Surrogate-model predictions

surrogate HSE06 predicts that Sc occupying one Zr site directly beside the O_i defect in baddeleyite (ZrO2) has a fixed-charge binding energy (q = -1) of 0.18 eV. ML-HSE06 gives a complex of Mo substituting for Ga and substitutional S on the O sublattice in beta-Ga2O3 (space group C2/m) a binding energy for Mo_Ga(+3) + S_O(+2) → Mo_Ga–S_O(+5) of -1.44 eV. ML-estimated HSE06 predicts that a complex of substitutional Ba on the Hf sublattice and substitutional Re on the Hf sublattice in monoclinic HfO2 has a defect-pair binding energy for Ba_Hf(-1) + Re_Hf(+3) → Ba_Hf–Re_Hf(+2) of 1 eV. estimated HSE06 gives the F_C substitutional defect next to Pt at a site normally held by C in 4H-SiC a binding energy (positive if they attract) (F_C(+1) + Pt_C(+1) → F_C–Pt_C(+2)) of 1.16 eV. ML-estimated HSE06 gives a complex of substitutional Mo on the Zn sublattice and interstitial H in wurtzite ZnO a binding energy associated with Mo_Zn(+3) + H_i(+1) → Mo_Zn–H_i(+4) of -1.44 eV. ML-estimated HSE06 predicts that the first-neighbour pair formed by Na at a site normally held by Ga and Si occupying one As site in zinc-blende GaAs has a binding energy in the neutral charge state of 0.64 eV. ML-HSE06 predicts that the nearest-neighbour pair of one Ge atom in place of a host Si atom and Cd substituting for Si in c-Si has a binding energy of the pair in charge state 0 of 0.16 eV. ML-predicted HSE06 predicts that a Cl_i interstitial next to interstitial Mn in zinc-blende InP (space group F-43m) has a binding energy (positive if they attract) (Fermi level at the valence band's top) of -0.18 eV.